Estimated by a model fitted to DFT

estimated HSE06 run on anatase (TiO₂), H interstitial defect next to a Fe interstitial defect (remark: shallow levels aren't counted) finished: (4+/3+) CTL above the VBM = 1.49 eV
ML-estimated HSE06 run on cuprite (Cu₂O), missing O atom next to an Y substitutional on Cu finished: binding energy E_b for (Y_Cu-V_O)⁺ formed from Y_Cu⁺ + V_O⁰ (positive means attraction) = 0.36 eV
ML-predicted HSE06 run on HfZrO4 (Pc), As on O's site next to Ga on Hf's site, an ordered alloy finished: binding energy E_b for (As_O-Ga_Hf)²⁺ formed from As_O³⁺ + Ga_Hf⁻ (positive means attraction) = 2.22 eV
ML-HSE06 run on diamond-cubic Ge, vacancy-assisted diffusion of substitutional Br on Ge sites, q=+1 finished: migration barrier = 1.59 eV
estimated HSE06 run on ferroelectric orthorhombic HfO₂, vanadium interstitial defect next to a Fe substitutional on Hf finished: binding energy E_b for (Fe_Hf-vanadiumᵢ)⁰ formed from Fe_Hf⁻ + vanadiumᵢ⁺ (positive means attraction) = 1.54 eV
surrogate HSE06 run on fluorite CaF₂, Zr substitutional on Ca next to a Si substitutional on Ca finished: binding energy E_b for (Si_Ca-Zr_Ca)⁻ formed from Si_Ca⁻ + Zr_Ca⁰ (positive means attraction) = 1.57 eV
ML-estimated HSE06 run on cassiterite (SnO₂), native Sn interstitial next to a P substitutional on O finished: binding energy E_b for (P_O-Snᵢ)⁺ formed from P_O⁻ + Snᵢ²⁺ (positive means attraction) = 2 eV
ML-r2SCAN run on BN (P63/mmc), Pd migration by the interstitial mechanism, hexagonal, charge +1 finished: migration barrier = 0.24 eV
ML-predicted HSE06 run on Si₂N₂O (Cmc2₁, No. 36), missing N atom next to a Mo substitutional on Si (remark: shallow levels aren't counted) finished: (2-/3-) CTL below the CBM = 0.14 eV
ML-predicted r2SCAN run on zinc-blende AlAs, Ge hopping between interstitial positions, q=+2 finished: migration barrier = 1.43 eV
ML-HSE06 run on 4H-SiC, Ti substitutional on C next to a Pd substitutional on Si (remark: shallow levels aren't counted) finished: (+/0) CTL below the CBM = 2.12 eV
ML-estimated r2SCAN run on zinc-blende GaP, vacancy-assisted diffusion of substitutional Ca on Ga sites, q=-4 finished: migration barrier = 2.22 eV